ClFPt (101̄1) surface in R3̄m
functional: ML-r2SCAN+rVV10
ionization energy: 6.6 eV

Rb2NaF4 in P21/c, (10-2) surface
functional: ML-r²SCAN
ionization energy: 6.1 eV

molybdenum (110)/1L-ZrS₂ contact
functional: ML-r2SCAN+rVV10
unrelaxed work of separation: 2.5 J/m²

ISbZn₂ in I4̄2d, H at an interstitial site (Hᵢ)
functional: an ML model of the study of a defect (r2SCAN+rVV10, against HSE06's band edges)
remark: further charges may be stable
defect's formation energy in mid-gap, under the growth that favours it: 1.5 eV

Al₆Ir₉Rh₃Sr₅ in P3m1
functional: ML-r²SCAN
plasma frequency: 2.8 eV

AgNO3 in R3c, Sr on Ag's site
functional: ML-HSE
remark: further charges may be stable
transition level above valence band (0/-1): 3.3 eV

amorphous Al92La8 oxynitride with 50% N
functional: ML-r2SCAN+rVV10
remark: a learned potential made the glass
Young's modulus: 179 GPa

Ca₃N₅Zn₁₄ (112̄1) surface in P6̄2m
functional: ML-r²SCAN
work function: 3.6 eV